ML-HSE06 predicts that ZnCo2GeS4 (102) (space group I-42m, #121) (from the bulk band edges) has an ionisation energy of 6.10 eV.
ML-HSE06 predicts that the (12-2) surface of scandium iridium sulfide ScIrS3 (space group P-1, #2) (from the bulk band edges) has an ionisation energy of 5.83 eV.
ML-HSE06 gives the (10-2) surface of strontium palladium fluoride SrPdF5 (space group C2/c, #15) (from the bulk band edges) an ionisation energy of 7.98 eV.
ML-HSE06 gives the (10-14) surface of lithium tantalum niobium oxide Li4TaNb3O12 (space group R3, #146) (from the bulk band edges) an ionisation energy of 8.81 eV.